Estimated by a model fitted to DFT

ML-estimated r²SCAN+rVV10 run on hexagonal Cr2AlC(0001)/orthorhombic BaAg2(011) interface finished: interfacial work of separation = 2.13 J/m²
ML-estimated r²SCAN+rVV10 run on B2 SmRh(110)/cubic YZn(111) interface finished: interfacial work of separation = 2.62 J/m²
ML-estimated r²SCAN+rVV10 run on tetragonal PdHg(110)/rhombohedral Bi2Te3(0001) interface (remark: this method failed a lab check: work of separation) finished: interfacial work of separation = 0.84 J/m²
ML-estimated r²SCAN+rVV10 run on P63/mmc Mg(10-11) on Fd-3m Ti2C(111) finished: interfacial work of separation = 2.67 J/m²